These calculated values have been blurred a little, so none is exact

compound; symmetry; system; theory; remark; result
sapphire (aluminum oxide); -; Si_Al–La_Al pair; approximate HSE06 hybrid DFT; -; association energy (positive = bound) for neutral defects 0.35 eV
monoclinic HfO2; P21/c; Ba on Hf's site next to S on O's site; approximate HSE06 hybrid DFT; the host may rearrange around Ba_Hf(0); association energy (positive = bound) for neutral defects 3.7 eV
diamond cubic Si; Fd-3m; Ge on Si's site next to a vacancy of Si; approximate HSE06 hybrid DFT; -; association energy (positive = bound) for Ge_Si[0] + V_Si[0] → (Ge_Si-V_Si)[0] -0.07 eV
2H-molybdenum disulphide; -; Hᵢ–F_S pair; approximate HSE06 hybrid DFT; -; association energy (positive = bound) for F_S[0] + Hᵢ[−] → (F_S-Hᵢ)[−] 1.6 eV
β-Ga2O3; C2/m; C on O's site next to Ca on Ga's site; approximate HSE06 hybrid DFT; -; association energy (positive = bound) for neutral defects 1.8 eV
hafnon (hafnium silicate); -; Si_Hf–F_O pair; approximate HSE06 hybrid DFT; -; association energy (positive = bound) for F_O[+] + Si_Hf[+] → (F_O-Si_Hf)[2+] 0.75 eV
IGZO; P2/m, #10; V_In–W_In pair, ordered alloy phase; approximate HSE06 hybrid DFT; W_In(+3) may not be converged; association energy (positive = bound) for W_In[3+] + V_In[−] → (W_In-V_In)[2+] 2.45 eV
gallium arsenide; -; V_Ga–Te_As pair; approximate HSE06 hybrid DFT; v_Ga can rearrange into a lower defect; association energy (positive = bound) for Te_As[+] + V_Ga[−] → (Te_As-V_Ga)[0] 0.71 eV
ordered Hf₀.₅Zr₀.₅O₂; Pc, #7; N_O–La_Zr pair, ordered alloy phase; approximate HSE06 hybrid DFT; -; association energy (positive = bound) for EF at midgap -0.1 eV
gallium nitride; -; Sc_Ga–S_N pair; approximate HSE06 hybrid DFT; -; association energy (positive = bound) for S_N[+] + Sc_Ga[0] → (S_N-Sc_Ga)[+] -0.28 eV
aluminum nitride; -; Si_Al–O_N pair; approximate HSE06 hybrid DFT; -; association energy (positive = bound) for O_N[−] + Si_Al[+] → (O_N-Si_Al)[0] 1.87 eV
aluminum arsenide; -; Te_As–O_As pair; approximate HSE06 hybrid DFT; -; association energy (positive = bound) for O_As[+] + Te_As[+] → (O_As-Te_As)[2+] -0.23 eV
germanium; -; Fᵢ–B_Ge pair; approximate HSE06 hybrid DFT; -; association energy (positive = bound) for B_Ge[−] + Fᵢ[−] → (B_Ge-Fᵢ)[2−] -0.28 eV
zinc selenide; -; V_Se–In_Zn pair; approximate HSE06 hybrid DFT; -; association energy (positive = bound) for neutral defects 1.45 eV
MgO; Fm-3m; Li on Mg's site next to Li on Mg's site; approximate HSE06 hybrid DFT; -; association energy (positive = bound) for Li_Mg[0] + Li_Mg[0] → (Li_Mg-Li_Mg)[0] 0.35 eV
bixbyite scandia; -; F_O–Al_Sc pair; approximate HSE06 hybrid DFT; -; association energy (positive = bound) for EF at midgap -0.11 eV